magnesium ruthenium selenide (MgRuSe₃) (space group P6₃/mmc, hexagonal), (10-10) surface plane by ML-r²SCAN -> H₂O adsorption energy using the regularized-restored SCAN (r²SCAN) functional -0.76 eV
magnesium manganese ruthenium nitride (Mg₂MnRuN₄) (space group I-4m2, tetragonal) by ML-r²SCAN -> shear modulus G 121 GPa
zinc molybdenum oxide (Zn₃Mo₂O₇) (space group I4/mmm, tetragonal) by ML-HSEsol -> estimated E_g 1.46 eV
amorphous Si45Al28Y27 oxynitride with 14% N by ML-r²SCAN (remark: a learned potential made the glass) -> static dielectric constant ε_0 9.6
PbFCl-type lanthanum fluorosulfide (001) with a cubic boron phosphide (110) overlayer by ML-r²SCAN+rVV10 with HSE06 band edges -> band offset VBM(BP) − VBM(LaSF) 1.66 eV
ScCu3Fe4O12 (space group Im-3) by ML-r²SCAN+U -> hole effective mass m_p* 2.32 m0
BaLaY₃Si₃O₁₃ (space group C2/c, monoclinic) by ML-r²SCAN -> estimated E_g 5.39 eV
rubidium manganese bromide (Rb₄MnBr₆) (space group R-3c, rhombohedral) by ML-HSE -> estimated E_g 4.70 eV
KHg(HF₂)F₄ (space group P-1, triclinic) by ML-r²SCAN -> shear modulus G 8.1 GPa
NaNbO3/CaSnO3 on Sr0.5Ca0.5HfO3(001) by an ML model of a dielectric-dependent hybrid with spin–orbit coupling (remark: this method failed a lab check) -> band offset VBM(NaNbO₃) − VBM(CaSnO₃) 0.89 eV
Ge (space group Fd-3m), Sn on Ge's site, in the growth that favours it most by ML-r²SCAN with HSE06 band edges (remark: further charges may be stable) -> midgap formation energy 0.31 eV
Be₂₄P₈Cl₂₁F₃ (space group P-3m1, trigonal) by ML-r²SCAN and r²SCAN+rVV10 -> static ε_r 4.89
francium potassium hafnium oxide (FrKHfO₃) (space group P2₁/m, monoclinic) by ML-r²SCAN -> ε_elec from r2SCAN 3.24
ruthenium (10-11)–single-layer germanium selenide interface by ML-r²SCAN+rVV10 -> W_ad (unrelaxed) 3.70 J m⁻²
Ca₂TeS (space group R3m, rhombohedral) by ML-r²SCAN+rVV10 -> hole effective mass m_p* 1.35 m0
Y2LiSb4 (space group P-4m2), (112) surface by ML-r²SCAN+rVV10 -> work function 4.32 eV
amorphous Si62B27Al11 oxynitride with 59% N by ML-r²SCAN with HSE06's shift (remark: a learned potential made the glass; this method failed a lab check) -> estimated optical band gap E_g from the Tauc plot 4.90 eV
tetragonal magnesium fluoride (100) with a cubic lead fluoride (111) overlayer by ML-r²SCAN+rVV10 with HSE06 band edges -> band offset VBM(PbF₂) − VBM(MgF₂) 2.88 eV
Sb₂AsS₂ (space group C2/m, monoclinic), Zn interstitial defect (Znᵢ) by ML-HSE (remark: further charges may be stable) -> E(0/+) - E_VBM 0.62 eV
Y₆TeO₁₂ (space group R-3, rhombohedral) by ML-r²SCAN -> static ε_r 14.4
Si₂Se₃O₁₀ (space group P2₁2₁2₁, orthorhombic) by ML-r²SCAN -> average linear thermal expansion coefficient at room temperature 9.2 ×10⁻⁶ K⁻¹
film of δ-TaNi₃ (001) on cubic lanthanum oxide (110) by ML-r²SCAN+rVV10 with HSE06 band edges (remark: this method failed a lab check) -> Schottky barrier Φ_n 1.43 eV
C₈H₅CuCl₇O₂ (space group P-1, triclinic) by ML-r²SCAN+rVV10 -> hole effective mass m_p* 13.0 m0
Rb₂USb₂Se₆ (space group C2/m, monoclinic) by ML-r²SCAN+rVV10 -> mean κ_lat at room temperature with no phonon–isotope scattering (r2SCAN phonon BTE) 0.86 W/(m K)
BaHf₀.₇₅Ti₀.₂₅O₃/BiLuO₃ heterostructure, pseudomorphic on SrTiO₃(001) by an ML model of a dielectric-dependent hybrid with spin–orbit coupling (remark: this method failed a lab check) -> band offset VBM(BaHf₀.₇₅Ti₀.₂₅O₃) − VBM(BiLuO₃) -1.41 eV
hafnium zirconium phosphide (Hf₃Zr₂P₂) (space group C2/m, monoclinic), (131) surface plane by ML-r²SCAN -> surface formation energy 1.71 J m⁻²
La₄Sb₂O₉ (space group P1, triclinic) by ML-r²SCAN -> effective mass of electrons 1.58 m0
Mo3Si on Cd2SeTe(110) by ML-r²SCAN -> interface energy per unit area 1.70 J m⁻²
PtAu2Al6 (space group I4/mmm) by ML-HSE -> estimated E_g 0.00 eV
a-Hf₀.₉₆Al₀.₀₄O₁.₀₃N₀.₆₃ by ML-r²SCAN+rVV10 (remark: a learned potential made the glass) -> Young's modulus E 166 GPa
Ba in Al at 650 K by ML-r²SCAN -> free energy of solute segregation to grain boundaries -2.23 eV
scandium niobium carbide (ScNb₄C₄) (space group I4/m, tetragonal), (301) surface plane by ML-r²SCAN -> work function 3.49 eV